# Output of a DFT surrogate (not calculations)

formula	symmetry	system	theory	remark	result
Pb3Zr/a-SiO2	-	-	ML-DFT-r2SCAN	a learned potential made the glass; this method failed a lab check	effective work function 4.02 eV
B1 Pt3 Ti2	No. 63	-	ML-r2SCAN+D4	-	shear modulus 72 GPa
Ba1 S5 Se1 Sn2 Sr3	No. 1	T/K = 300	ML-r2SCAN+rVV10	-	isotopically pure lattice thermal conductivity 1.41 W/(m K)
TaNi2Ga/ZnO (0001)	-	-	ML-r2SCAN with HSE06 band edges	this method failed a lab check	electron barrier -0.74 eV
Er1 Na1 O2	No. 15	oxygen interstitial	ML-r2SCAN with HSE06 band edges	further charges may be stable; 4f levels left out	transition level above valence band (+1/0) 0.71 eV
As1 Cd5 Cl1 I6	No. 4	-	ML-r2SCAN+rVV10	-	predicted band gap 1.98 eV
VGa3O6	P1	-	ML-r2SCAN, quasi-harmonic to first order	-	mean linear thermal expansion at 300 K by r2SCAN 6.5 10⁻⁶/K
Cl4 Li2 Mg1	No. 91	-	ML-r2SCAN+U	without LO-TO splitting	highest zone-center phonon frequency 380 cm⁻¹
germanium-silicon-sulfur glass (13 at.% Ge, 45 at.% Si and 42 at.% S)	-	-	ML-r2SCAN+rVV10	a learned potential made the glass	density 2.54 g/cm³
Ta18.5Nb7.8Zr2.6O71.1 glass	-	-	ML-DFT-r2SCAN	a learned potential made the glass	static dielectric constant 20.4
Ba2SiS4	R3m	-	ML-DFT-HSE06	-	predicted band gap 3.82 eV
Ba2BiScO6	Fm-3m	-	ML-DFT-r2SCAN	-	mean electron effective mass 0.52 electron masses